Crystal; Symmetry; System; Functional; Remark; Result
tetragonal Sc; I4/mmm; scandium vacancy (V_{Sc}) diffusion, path: the easiest; ML-r²SCAN on a learned potential's paths; -; activation barrier for hopping 0.49 eV
orthorhombic Na2Si2S5; Cmcm; -; an ML model of a calculation of effective masses (r²SCAN on HSE06's structure, without spin-orbit coupling); -; ⟨m_h*⟩ 2.35 m_e
monoclinic Cs8In2O7; P21/c; -; ML-r²SCAN+rVV10; -; estimated energy gap 2.43 eV
Fddd TiSi2(111) on C2221 Y3TaO7(010), fit 2; -; -; ML-r²SCAN+rVV10; this method failed a lab check; work per unit area to separate the interface into two free surfaces 1.00 J m⁻²